ML-r2SCAN with HSE06 band edges gives N substituting for O (NO) in monoclinic Al2Ge2O7 in C2/c (remark: further charges may be stable) a (+/0) defect level above the top of the valence band of 1.62 eV. ML-r2SCAN with HSE06 band edges predicts that a H interstitial defect (H_{i}) in monoclinic Lu2WO6 in P2/c (remark: further charges may be stable) has a (+/0) defect level above the top of the valence band of 3.75 eV. ML-r2SCAN with HSE06 band edges predicts that a Zn self-interstitial (Zn_{i}) in orthorhombic CdZnS2 in Pna21 (remark: further charges may be stable) has a (+/0) defect level above the top of the valence band of 2.31 eV. ML-r2SCAN with HSE06 band edges predicts that Pt substituting for Ag (PtAg) in triclinic Ag2P2O7·2H2O in P-1 (remark: further charges may be stable) has a (+/0) defect level above the top of the valence band of 1.85 eV. ML-r2SCAN with HSE06 band edges predicts that a H interstitial defect (H_{i}) in orthorhombic SiO2 in Pbcn (remark: further charges may be stable) has a (+/0) defect level above the top of the valence band of 5.72 eV. ML-r2SCAN with HSE06 band edges predicts that Al substituting for Mg (Al_{Mg}) in orthorhombic Mg2VN3 in Cmc21 (remark: further charges may be stable) has a (+/0) defect level above the top of the valence band of 2.56 eV. ML-r2SCAN+rVV10 with HSE06 band edges gives Se on P's site in CuP10 in P-1 (remark: further charges may be stable) a (+/0) defect level above the top of the valence band of 1.31 eV. ML-r2SCAN with HSE06 band edges gives Y substituting for Sr (YSr) in monoclinic SrCa5O6 in C2/m (remark: further charges may be stable) a (+/0) defect level above the top of the valence band of 5.17 eV. ML-DD-RSH-CAM gives F on S's site in HfS2 in Fd-3m (remark: further charges may be stable) a (+/0) defect level above the top of the valence band of 1.62 eV. ML-DD-RSH-CAM gives an Al antisite on the In site (AlIn) in orthorhombic InAl3N4 in Pmn21 (remark: further charges may be stable) a (+/0) defect level above the top of the valence band of 0.40 eV. ML-r2SCAN with HSE06 band edges predicts that interstitial H in In3AlN4 in Cm (remark: further charges may be stable) has a (+/0) defect level above the top of the valence band of 1.38 eV. ML-r2SCAN+rVV10 with HSE06 band edges gives Ba substituting for Al (BaAl) in cubic Al4Sb3As in P-43m (remark: further charges may be stable) a (+/0) defect level above the top of the valence band of 0.16 eV. ML-r2SCAN+rVV10 with HSE06 band edges predicts that a Li interstitial defect (Li_{i}) in triclinic KSnSe3 in P-1 (remark: further charges may be stable) has a (+/0) defect level above the top of the valence band of 1.72 eV. ML-r2SCAN+rVV10 with HSE06 band edges predicts that a K self-interstitial (K_{i}) in orthorhombic K2SnSe3 in Imm2 (remark: further charges may be stable) has a (+/0) defect level above the top of the valence band of 1.80 eV. ML-r2SCAN with HSE06 band edges predicts that a vacancy on the Fe sublattice (VFe) in triclinic FeAl3O6 in P-1 (remark: further charges may be stable) has a (+/0) defect level above the top of the valence band of 1.09 eV. ML-r2SCAN with HSE06 band edges predicts that Nb substituting for Zr (NbZr) in orthorhombic ZrO2 in Pca21 (remark: further charges may be stable) has a (+/0) defect level above the top of the valence band of 3.77 eV. ML-HSE06 hybrid DFT gives As on Si's site in Sr3SiO in Pnma (remark: further charges may be stable) a (+/0) defect level above the top of the valence band of 0.71 eV. ML-DD-RSH-CAM gives a vacancy on the As sublattice (VAs) in monoclinic ZnGeAsP in Cc (remark: further charges may be stable) a (+/0) defect level above the top of the valence band of 0.40 eV. ML-r2SCAN with HSE06 band edges gives vanadium substituting for Sn in monoclinic Ca2PtSnO6 in P21/c (remark: further charges may be stable) a (+/0) defect level above the top of the valence band of 1.20 eV. ML-HSE06 hybrid DFT gives N substituting for O (NO) in rhombohedral Li7TaO6 in R3 (remark: further charges may be stable) a (+/0) defect level above the top of the valence band of 1.45 eV. ML-HSE06 hybrid DFT gives a vacancy on the S sublattice (VS) in monoclinic In2TeS6 in P2/c (remark: further charges may be stable) a (+/0) defect level above the top of the valence band of 0.78 eV. ML-HSE06 hybrid DFT predicts that Mg on In's site in In3AlP4 in P-43m (remark: further charges may be stable) has a (+/0) defect level above the top of the valence band of 0.01 eV. ML-DD-RSH-CAM gives Al substituting for Zn (AlZn) in cubic MgZn3Se4 in P-43m (remark: further charges may be stable) a (+/0) defect level above the top of the valence band of 3.29 eV. ML-r2SCAN with HSE06 band edges gives C substituting for vanadium (C_{V}) in triclinic Ag2VO2(AsO4) in P-1 (remark: further charges may be stable) a (+/0) defect level above the top of the valence band of 0.50 eV. ML-HSE06 hybrid DFT predicts that H on S's site in Cu3NbS4 in P-43m (remark: further charges may be stable) has a (+/0) defect level above the top of the valence band of 1.37 eV. ML-DD-RSH-CAM predicts that a vacancy on the S sublattice (VS) in rhombohedral Dy2S3 in R-3c (remark: further charges may be stable; 4f levels left out) has a (+/0) defect level above the top of the valence band of 3.13 eV. ML-HSE06 hybrid DFT predicts that a S antisite on the Cd site (SCd) in cubic Mg3CdS4 in P-43m (remark: further charges may be stable) has a (+/0) defect level above the top of the valence band of 1.10 eV. ML-DD-RSH-CAM gives a H interstitial defect (H_{i}) in orthorhombic KCuS in Pnma (remark: further charges may be stable) a (+/0) defect level above the top of the valence band of 2.01 eV. ML-DD-RSH-CAM predicts that a S antisite on the Cd site (SCd) in monoclinic K2CdZn2S4 in C2/m (remark: further charges may be stable) has a (+/0) defect level above the top of the valence band of 0.94 eV. ML-r2SCAN+rVV10 with HSE06 band edges gives Cl substituting for S (ClS) in orthorhombic Ge2TeS6 in C2221 (remark: further charges may be stable) a (+/0) defect level above the top of the valence band of 1.35 eV. ML-r2SCAN+rVV10 with HSE06 band edges gives Y substituting for Cd (YCd) in monoclinic Cd3Se2S in Cc (remark: further charges may be stable) a (+/0) defect level above the top of the valence band of 1.67 eV. ML-HSE06 hybrid DFT gives Mo vacancy in Mo3Te2Se4 in P-6m2 (remark: further charges may be stable) a (+/0) defect level above the top of the valence band of 0.42 eV.